Properties predicted by machine learning for possibly hypothetical materials (not first-principles results):

Ba6Bi3Cr3Pt2Ru2 in P23 by ML-HSE06 -> estimated E_gap 0.0 eV